Rb4PbCl6 in P4/mnc | ML-r2SCAN+rVV10 | me*: 1.02 m_0
Mg2InNbN4 in Pmn21 | ML-DFT-r2SCAN | me*: 0.59 m_0